Machine-learning estimates, not calculations

{"compound": "film of D03 LaMg3(100) on orthorhombic K2S3(010)", "method": "surrogate r2SCAN+rVV10", "remark": "this method failed a lab check: work of separation", "work of separation [J/m²]": 2.78}
{"compound": "Ca(001) in contact with CoSi(110)", "method": "surrogate r2SCAN+rVV10", "remark": "this method has passed no lab check, and failed one on pairs that react", "work of separation [J/m²]": 2.28}
{"compound": "Pd(001) on Pd2Si(0001) (Fe2P structure)", "method": "surrogate r2SCAN+rVV10", "remark": "this method has passed no lab check, and failed one on pairs that react", "work of separation [J/m²]": 3.38}
{"compound": "film of hexagonal Cr2AlC(10-10) on cubic ScAl3(110)", "method": "surrogate r2SCAN+rVV10", "work of separation [J/m²]": 2.36}
{"compound": "film of cubic NbO(110) on tetragonal CuInSe2(110)", "method": "surrogate r2SCAN+rVV10", "remark": "this method failed a lab check: work of separation", "work of separation [J/m²]": 2.16}
{"compound": "film of tetragonal Ti5Si4(001) on cubic ZrN(100)", "method": "surrogate r2SCAN+rVV10", "work of separation [J/m²]": 2.76}
{"compound": "film of cubic ScPd3(110) on tetragonal Co2B(211)", "method": "surrogate r2SCAN+rVV10", "work of separation [J/m²]": 3.4}
{"compound": "film of tetragonal FePd(001) on hexagonal Mg(10-10)", "method": "surrogate r2SCAN+rVV10", "work of separation [J/m²]": 2.78}
{"compound": "film of cubic CsCl(110) on cubic Ag2O(110)", "method": "surrogate r2SCAN+rVV10", "work of separation [J/m²]": 0.75}
{"compound": "Rh(111) in contact with B-ended Ta2B(001)", "method": "surrogate r2SCAN+rVV10", "remark": "this method has passed no lab check, and failed one on pairs that react", "work of separation [J/m²]": 5.31}
{"compound": "film of cubic MgPd(110) on hexagonal YB2(10-11)", "method": "surrogate r2SCAN+rVV10", "work of separation [J/m²]": 2.19}
{"compound": "film of hexagonal Ti(10-10) on rhombohedral Ge4As2Te7(0001)", "method": "surrogate r2SCAN+rVV10", "remark": "this method failed a lab check: work of separation", "work of separation [J/m²]": 3.04}
{"compound": "film of tetragonal MgF2(100) on cubic PbSe(100)", "method": "surrogate r2SCAN+rVV10", "work of separation [J/m²]": 0.24}
{"compound": "film of B1 NdTe(100) on face-centered cubic Pt(111)", "method": "surrogate r2SCAN+rVV10", "work of separation [J/m²]": 2.81}
{"compound": "film of tetragonal WSi2(110) on tetragonal Mn2Au(001)", "method": "surrogate r2SCAN+rVV10", "work of separation [J/m²]": 3.34}
{"compound": "film of hexagonal TiSe(10-10) on cubic Mo3Si(100)", "method": "surrogate r2SCAN+rVV10", "work of separation [J/m²]": 2.49}